Estimated by a model fitted to DFT

film of gallium arsenide (111)B on sodium lutetium sulfide (0001) | surrogate r2SCAN+rVV10 | work of separation per unit area: 0.85 J/m^2
film of beryllium (0001) on neodymium monoselenide (100) | surrogate r2SCAN+rVV10 | work of separation per unit area: 1.71 J/m^2
P-3m1 SrMg2Bi2(0001) on R-3m RbSmSe2(10-14) | surrogate r2SCAN+rVV10 | work of separation per unit area: 0.66 J/m^2
film of platinum (110) on Nb2Se3 (10-1) | surrogate r2SCAN+rVV10 | work of separation per unit area: 1.86 J/m^2
Cmcm VB(010) on F-43m NbRuSb(110) | surrogate r2SCAN+rVV10 (remark: this method failed a lab check: work of separation) | work of separation per unit area: 3.95 J/m^2
film of LaCuO2 (01-12) on lithium phosphate (101) | surrogate r2SCAN+rVV10 | work of separation per unit area: 0.96 J/m^2
film of molybdenum (100) on monoclinic HZO (001) [ferroelectric hafnia (100)] | surrogate r2SCAN+rVV10 (remark: this method failed a lab check: work of separation) | work of separation per unit area: 2.34 J/m^2
antifluorite-type lithium oxide (111) with a hafnium (0001) overlayer | surrogate r2SCAN+rVV10 (remark: this method failed a lab check: a work of adhesion's change between two substrates) | interface separation energy: 0.86 J/m^2
P63mc ZnO(10-10) on Cmc21 Cs2S3(110) | surrogate r2SCAN+rVV10 | work of separation per unit area: 0.44 J/m^2
film of cadmium metaarsenate (10-10) on copper indium oxide (01-12) | surrogate r2SCAN+rVV10 | work of separation per unit area: 0.94 J/m^2
film of Pt2Ge3 (100) on hexagonal cadmium sulfide (10-10) | surrogate r2SCAN+rVV10 (remark: this method failed a lab check: work of separation) | work of separation per unit area: 1.15 J/m^2
film of lead iodide (0001) [4H polytype] on terbium oxytelluride (101) | surrogate r2SCAN+rVV10 | work of separation per unit area: 0.34 J/m^2